Rough figures, taken from calculations and perturbed at random

| formula | space group | case | method | remark | result |
|---|---|---|---|---|---|
| β-gallium oxide | - | Be_Ga-Ca_Ga complex | approximate DFT-HSE06 | - | transition level below conduction band (0/-1) 2.54 eV |
| carbon (C) | Fd-3m, no. 227 | B_C-B_C complex | approximate DFT-HSE06 | - | transition level below conduction band (0/-1) 3.77 eV |
| baddeleyite (zirconia) | - | C_O-C_O complex | approximate DFT-HSE06 | C_O–C_O(+6) may not be converged; a level of C_O–C_O may be missing | transition level below conduction band (+6/+4) 3.14 eV |
| HfZrO4 | Pc | La on Zr's site next to Y on Zr's site, an ordered alloy | approximate DFT-HSE06 | - | transition level below conduction band (0/-2) 4.79 eV |
| rutile tin dioxide | - | Ga_Sn | approximate DFT-HSE06 | - | transition level below conduction band (0/-1) 2.26 eV |